Estimated by a model fitted to DFT

crystal & method & remark & work of separation W$_{sep}$ [J/m2] \\
\hline
XeF$_{4}$(10$\bar{2}$) covered by Mg$_{2}$GeO$_{4}$(110) & ML-r2SCAN+rVV10 & - & 1.79 \\
R-3m Ti5Al2C3(0001) on P42/mnm TiO2(101) & ML-r2SCAN+rVV10 & this method failed a lab check: work of separation & 3.46 \\